Values estimated by a neural network for possibly hypothetical materials:

Task: estimate the ML-HSE result for Cs3Sc3TeSe2S3 in R-3m.
Answer: predicted band gap 1.31 eV

Q: What does ML-r2SCAN+rVV10 with HSE06 band edges give for Sc on Mg's site in MgCd4Te5 in I-4m2 (remark: further charges may be stable)?
A: The ε(+1/0) − Ev is 1.73 eV.

Q: What does ML-r2SCAN+rVV10 with HSE06 band edges give for rhombohedral RbErO2 (10-14) with a cubic Yb (110) overlayer (remark: this method failed a lab check; 4f levels left out)?
A: The φBn is 0.57 eV.

Q: What does ML-r2SCAN+rVV10 give for amorphous SiCaON (23.4 at.% Si, 20 at.% Ca, 36.2 at.% O and 20.4 at.% N) (remark: a learned potential made the glass)?
A: The modulus of elasticity in tension is 101 GPa.

Q: What does ML-HSE give for SnTaV2O8 in I-4m2?
A: The ε∞ is 5.36.

Task: estimate the ML-r2SCAN+rVV10 with HSE06 band edges result for Ni on V's site in Ag3VSe3S in R3m (remark: further charges may be stable).
Answer: acceptor ionization energy (0/−1) 0.54 eV

Task: estimate the ML-r²SCAN result for ZrTh5 (102) in P4/mmm.
Answer: surface formation energy 1.24 J/m^2

Q: What does ML-r2SCAN+rVV10 give for K2PbCl8 in C2/m?
A: The predicted band gap is 1.81 eV.

Q: What does ML-r²SCAN give for RbSnCl3F20 in Imma?
A: The effective mass of electrons is 7.7 m_0.

Q: What does ML-GGA-PBEsol give for La21P18AuN in C2/m?
A: The electrical resistivity at 300 K is 117 uOhm cm.

Q: What does ML-r²SCAN give for 3C-SiC (001) contacted by Os?
A: The specific interfacial energy is 2.35 J/m^2.

Task: estimate the ML-r2SCAN+rVV10 result for the interface between Al3Sc (111) and C40-type TaSi2 (10−11) (remark: this method failed a lab check).
Answer: separation work 2.67 J/m^2

Q: What does ML-r2SCAN with HSE06 band edges give for Bi-site Au in BaBi2B4O10 in P2_1/c (remark: further charges may be stable)?
A: The acceptor ionization energy (0/−1) is 2.01 eV.

Task: estimate the ML model of a learned potential result for amorphous Sb34S5Se43Te18.
Answer: ρ_mass 5.30 g/cm3

Task: estimate the ML-r²SCAN result for barium selenide in P6_3/mmc.
Answer: B0 38.4 GPa

Task: estimate the ML-r2SCAN+rVV10 result for amorphous Ge23Ga19Te32Se26 (remark: a learned potential made the glass).
Answer: ΔE_form -0.23 eV per atom

Task: estimate the ML-r²SCAN result for ZrBi2 in C2/m.
Answer: electrical resistivity at 300 K 55 uOhm cm

Task: estimate the ML-r²SCAN result for Sc3Zr2In4 in C2/m.
Answer: predicted band gap 0.00 eV

Q: What does ML-HSE06 with spin–orbit coupling give for the interface of In0.5625Al0.1875Ga0.25As with InxAl1−xAs (x = 0.5) on a (001) InAs0.375P0.625 substrate (remark: this method failed a lab check)?
A: The Ec(second layer) - Ec(first layer) is 0.37 eV.

Task: estimate the ML-r²SCAN result for ErB3O6 in P1 (remark: 4f levels left out).
Answer: predicted band gap 5.83 eV

Q: What does an ML model of a dielectric-dependent hybrid with spin–orbit coupling give for the interface of β-(AlxGa1−x)2O3 (x = 0.375) with β-Al0.5In0.25Ga1.25O3 on a (010) β-Al0.25Ga1.75O3 substrate (remark: this method failed a lab check)?
A: The Ev(first layer) - Ev(second layer) is -0.09 eV.

Task: estimate the ML-HSE06 with spin–orbit coupling result for GaAs0.375Sb0.625/InP on GaP0.5Sb0.5(001) (remark: this method failed a lab check).
Answer: Ev(first layer) - Ev(second layer) 1.01 eV

Q: What does ML-r²SCAN give for HoFe4Ag3Pd4Pt3 (10-10) in P6_3/mmc?
A: The surface formation energy is 1.51 J/m^2.

Q: What does ML-r2SCAN and r2SCAN+rVV10 give for CuInO(AsO4) in Pnnm?
A: The static k value is 8.4.